# Learned estimates of DFT results for possibly hypothetical materials

Calculations on O migration by the interstitial mechanism in BaLuHO2 (P1) (path: the easiest) with ML-r²SCAN on a learned potential's paths yield a diffusion barrier of 0.74 eV. With ML-r²SCAN+U, we obtain for the (0001) facet of Sc<sub>2</sub>NiSbO<sub>6</sub> (R-3) a surface energy per unit area of 0.57 J m⁻². With ML-r²SCAN+U+rVV10, we obtain for Tl<sub>2</sub>Ni(H<sub>2</sub>P<sub>2</sub>O<sub>7</sub>)<sub>2</sub>·2H<sub>2</sub>O (P-1) (remark: without LO-TO splitting) an ω<sub>max</sub>(Γ) of 3429 1/cm. Calculations on rhombohedral AlF<sub>3</sub> (01-12)/rhombohedral Al<sub>2</sub>O<sub>3</sub> (01-12), coincidence cell 2 with ML-r²SCAN+rVV10 with HSE06 band edges yield a VBM of AlF<sub>3</sub> relative to Al<sub>2</sub>O<sub>3</sub> of -2.51 eV. Calculations on Pm-3m RuAl(111) on P-62m CaP(10-10) with ML-r²SCAN+rVV10 with HSE06 band edges (remark: this method failed a lab check) yield an n-type Schottky barrier of 0.33 eV. With ML-HSE06+SOC, we obtain for the InAlAs (56.25% In)/Zn<sub>0.4375</sub>Cd<sub>0.3125</sub>Mg<sub>0.25</sub>Se heterojunction, pseudomorphic on Ge<sub>0.875</sub>Sn<sub>0.125</sub>(110) (remark: this method failed a lab check) a VBM of In<sub>0.5625</sub>Al<sub>0.4375</sub>As relative to Zn<sub>0.4375</sub>Cd<sub>0.3125</sub>Mg<sub>0.25</sub>Se of 1.00 eV. With ML-r²SCAN with HSE06 band edges, we obtain for Hf<sub>2</sub>Si on an AlGaN<sub>2</sub> (0001) substrate (remark: this method failed a lab check) an n-type Schottky barrier of 0.78 eV. With ML-r²SCAN, we obtain for glassy Nb<sub>86</sub>W<sub>3</sub>B<sub>11</sub> (at.%) (remark: a learned potential made the glass) an energy of formation ΔE<sub>f</sub> of 0.07 eV/atom. With ML-r²SCAN, we obtain for the (100) facet of tin tantalum oxide (SnTaO<sub>3</sub>) (Pmm2) a surface energy per unit area of 0.49 J m⁻². Calculations on the Rh (001)/TiC (001) (rock salt structure) interface with ML-r²SCAN+rVV10 (remark: this method failed a lab check) yield an ideal work of separation (W<sub>sep</sub>) of 3.97 J m⁻². With ML-r²SCAN, we obtain for barium zinc boride (BaZn<sub>2</sub>B) (Amm2) an enthalpy of formation of -0.08 eV/atom. With ML-r²SCAN+rVV10, we obtain for amorphous Nb97Hf3 oxide (remark: a learned potential made the glass) a volumetric mass density of 4.23 g cm⁻³. With ML-r²SCAN, we obtain for BaSi<sub>2</sub>O<sub>2</sub>N<sub>2</sub> (Pbcn) (300 K) a κ<sub>lat</sub> without phonon-isotope scattering of 6.0 W m-1 K-1. With ML-r²SCAN, we obtain for calcium magnesium copper oxide (Ca<sub>2</sub>MgCu<sub>3</sub>O<sub>4</sub>) (P-4m2) an unscreened plasma frequency of 2.92 eV. Calculations on As<sub>47</sub>Se<sub>10</sub>S<sub>43</sub> glass (at.%) with ML-HSE06 (remark: a learned potential made the glass) yield a predicted band gap (tail states excluded) of 2.41 eV. With ML-r²SCAN, we obtain for Mg4PdPt3 (Pmm2) a bulk modulus K of 117 GPa.